Properties predicted by machine learning for known or invented materials (not simulated directly).

With ML-r²SCAN+rVV10, we obtain for Ba2La2Se5 (Cmcm) a hole mass of 1.22 m_e.
Calculations on 1L ZrSe3/Au(100) with ML-r²SCAN+rVV10 with HSE06 band edges (remark: this method failed a lab check) yield an electron barrier of 0.33 eV.
With ML-r2SCAN, we obtain for LiBa2Ag16 (R3m) a bulk modulus of 66 GPa.
Calculations on CrCl3·6H2O (R-3c) with ML-HSE06 yield a predicted band gap of 5.15 eV.
Calculations on Mn and Ag on each other's sites in Mn7Ag9 (I4/mmm) (charge: 0) with ML-r2SCAN yield an energy to exchange two nearby atoms of 0.03 eV.
With ML-HSE06, we obtain for CsZnGeO2(BO3) (P65) a predicted band gap of 5.20 eV.
With ML-HSE06+SOC, we obtain for In0.8125Al0.1875As/Al0.25Ga0.75As0.4375Sb0.5625 on AlSb(001) (remark: this method failed a lab check) an electron barrier from the first layer into the second of 0.45 eV.
With ML-r²SCAN+rVV10, we obtain for Sr6GeF (C2/m) a predicted band gap of 0.00 eV.